# Values estimated by a neural network for materials that may not exist (not first-principles results)

When C17H9F4N (P-1) is calculated with ML-r2SCAN meta-GGA, the high-frequency dielectric constant ε_∞ (r2SCAN) is 3.0. We ran ML-HSE06 hybrid DFT on Ga9Sb7Se9 (P3) and found that its high-frequency dielectric constant is 8. We ran ML-r2SCAN meta-GGA on triclinic Zn8Ga7SbP8S8 (P1) and found that its high-frequency dielectric constant ε_∞ (r2SCAN) is 8.0. When rhombohedral Ba3P2Te6 (R-3c) is calculated with ML-HSE06 hybrid DFT, the high-frequency dielectric constant is 7.1. We ran ML-r2SCAN and r2SCAN+rVV10 on triclinic Rb3EuZnBi2 (P1) and found that its high-frequency dielectric constant is 7.4. We ran ML-HSE06 hybrid DFT on monoclinic Mn2SnO3 (C2/c) and found that its high-frequency dielectric constant is 6.3. When triclinic Ba3Ga3Zr2TaO14 (P-1) is calculated with ML-r2SCAN meta-GGA, the high-frequency dielectric constant is 3.8. We ran ML-HSE06 hybrid DFT on orthorhombic C12H22N4O2 (Fdd2) and found that its high-frequency dielectric constant is 2.5. We ran ML-r2SCAN+U and HSE06 on monoclinic Ca3Fe2GePbO10 (C2) and found that its high-frequency dielectric constant is 4.2. We ran ML-r2SCAN and r2SCAN+rVV10 on monoclinic Na2ScPuS4 (P2/m) and found that its high-frequency dielectric constant is 5.7. When Cs28HgZn7P14 (R-3) is calculated with ML-r2SCAN meta-GGA, the high-frequency dielectric constant ε_∞ (r2SCAN) is 5.2. When AuSeS (Pca21) is calculated with ML-HSE06 hybrid DFT, the high-frequency dielectric constant is 12. We ran ML-r2SCAN+U and HSE06 on triclinic CaNiAs2O7 (P-1) and found that its high-frequency dielectric constant is 3.2. When rhombohedral Ag2MnMoO6 (R3) is calculated with ML-r2SCAN+U and HSE06, the high-frequency dielectric constant is 6.9. When cubic Ba6TiO8 (Fm-3m) is calculated with ML-HSE06 hybrid DFT, the high-frequency dielectric constant is 3.6. We ran ML-r2SCAN meta-GGA on rhombohedral Th3Sn3PdRuO16 (R-3) and found that its high-frequency dielectric constant is 5.9.